Surrogate-model predictions

Within ML-r2SCAN+rVV10, rhombohedral InF₃(01-12) with a hexagonal MoN(10-11) overlayer (remark: this method failed a lab check: work of separation) is found to have an interface separation energy of 1.83 J/m2.
Within ML-r2SCAN+rVV10, HfO₂(010) [Pbca] with a cubic Al(110) overlayer (remark: this method failed a lab check: work of separation) is found to have an interface separation energy of 1.61 J/m2.
the interface between Ba(110) and GaN(10−10) was studied in ML-r2SCAN+rVV10 (remark: this method failed its lab check), where its work of interfacial separation per unit area equals 1.7 J/m2.
Within ML-r2SCAN+rVV10, trigonal Hf₂N₂S(01-11) with a TiO₂(100) [P4₂/mnm] overlayer is found to have an interface separation energy of 0.93 J/m2.
Within ML-r2SCAN+rVV10, P63/mmc V2AlC(0001) on Fm-3m ZrB12(111) is found to have an interface separation energy of 7.68 J/m2.
orthorhombic Li₂PdO₂(001) with a hexagonal Ni₃N(10-11) overlayer was studied in ML-r2SCAN+rVV10 (remark: this method failed a lab check: work of separation), where its interface separation energy equals 1.59 J/m2.
Within ML-r2SCAN+rVV10, rhombohedral Ni₃Se₂(10-11) with an orthorhombic Nb₂C(100) overlayer is found to have an interface separation energy of 2.63 J/m2.
cubic BAs(100) with a trigonal CdAs₂O₆(10-10) overlayer was studied in ML-r2SCAN+rVV10, where its interface separation energy equals 2.85 J/m2.
Within ML-r2SCAN+rVV10, Cmcm Y3Ge4(001) on P21/c Pt5Se4(001) is found to have an interface separation energy of 1.85 J/m2.
Within ML-r2SCAN+rVV10, Pm-3n Cr3Si(100) on Fm-3m Co2FeGa(100) is found to have an interface separation energy of 4.61 J/m2.
Mg(0001) on ScPO4(100) (zircon structure) was studied in ML-r2SCAN+rVV10 (remark: this method failed a lab check: a work of adhesion's change between two substrates), where its work of interfacial separation per unit area equals 0.63 J/m2.
hexagonal LiPd(10-11) with a tetragonal Mo₅Si₃(101) overlayer was studied in ML-r2SCAN+rVV10, where its interface separation energy equals 2.84 J/m2.
Within ML-r2SCAN+rVV10, rhombohedral NiTiO₃(10-11) with a tetragonal Zr₂Ni(110) overlayer (remark: this method failed a lab check: work of separation) is found to have an interface separation energy of 3.28 J/m2.
Within ML-r2SCAN+rVV10, the interface between Sr(111) and C54-type TiSi₂(001) (remark: this method has passed no lab check, and failed one on pairs that react) is found to have a work of interfacial separation per unit area of 1.55 J/m2.
Within ML-r2SCAN+rVV10, the interface between Ir(111) and ReB₂(11−20) (remark: this method has passed no lab check, and failed one on pairs that react) is found to have a work of interfacial separation per unit area of 5.28 J/m2.
Within ML-r2SCAN+rVV10, P42/mnm V8N(100) on Pnma GaO2H(100) (remark: this method failed a lab check: work of separation) is found to have an interface separation energy of 3.38 J/m2.
Pm-3m FeCo(110) on Im-3m Nb(110) was studied in ML-r2SCAN+rVV10, where its interface separation energy equals 4.94 J/m2.
Mo(110) on B-ended NbB2(0001) (aluminium diboride structure) was studied in ML-r2SCAN+rVV10 (remark: this method has passed no lab check, and failed one on pairs that react), where its work of interfacial separation per unit area equals 5.09 J/m2.
Within ML-r2SCAN+rVV10, tetragonal SrHCl(001) with a hexagonal WN(10-12) overlayer (remark: this method failed a lab check: work of separation) is found to have an interface separation energy of 0.63 J/m2.
Fm-3m Cu(111) on Fm-3m PbF2(111) was studied in ML-r2SCAN+rVV10 (remark: this method failed a lab check: work of separation), where its interface separation energy equals 0.66 J/m2.
Within ML-r2SCAN+rVV10, hexagonal CaAgAs(10-10) with a cubic Pd(111) overlayer (remark: this method failed a lab check: work of separation) is found to have an interface separation energy of 2.81 J/m2.
Within ML-r2SCAN+rVV10, P-3m1 Ta2C(10-10) on R-3c Cr2O3(10-11) (remark: this method failed a lab check: work of separation) is found to have an interface separation energy of 3.84 J/m2.
Within ML-r2SCAN+rVV10, the interface between AgMg(110) and SnO(001) (remark: this method failed a lab check: a work of adhesion's change between two substrates) is found to have a work of interfacial separation per unit area of 0.49 J/m2.
the interface between Cu₃Au(111) and Li₂CO₃(001) was studied in ML-r2SCAN+rVV10 (remark: this method failed a lab check: a work of adhesion's change between two substrates), where its work of interfacial separation per unit area equals 0.52 J/m2.
P3121 GaPO4(0001) on Pnma NdBO3(100) was studied in ML-r2SCAN+rVV10, where its interface separation energy equals 1.96 J/m2.
Within ML-r2SCAN+rVV10, cubic KMnF₃(100) with a cubic Ti₂C(100) overlayer (remark: this method failed a lab check: work of separation) is found to have an interface separation energy of 2.66 J/m2.
cubic YIr₂(110) with a tetragonal Hf₅Te₄(100) overlayer was studied in ML-r2SCAN+rVV10, where its interface separation energy equals 2.73 J/m2.
Within ML-r2SCAN+rVV10, P4/mmm TaRu(101) on Cmcm TaB(111) is found to have an interface separation energy of 5.21 J/m2.
Within ML-r2SCAN+rVV10, R-3m Cs2O(10-14) on P-4m2 CdZnTe2(001) [zincblende (100)] is found to have an interface separation energy of 0.39 J/m2.
cubic Li₂S(110) with a tetragonal KrF₂(101) overlayer was studied in ML-r2SCAN+rVV10, where its interface separation energy equals 1.22 J/m2.
Within ML-r2SCAN+rVV10, P21/m Nb2Se3(10-1) on Ia-3 Mg3P2(110) (remark: this method failed a lab check: work of separation) is found to have an interface separation energy of 0.51 J/m2.
Within ML-r2SCAN+rVV10, tetragonal BiOI(001) with a cubic HgPo(100) overlayer (remark: this method failed a lab check: work of separation) is found to have an interface separation energy of 0.22 J/m2.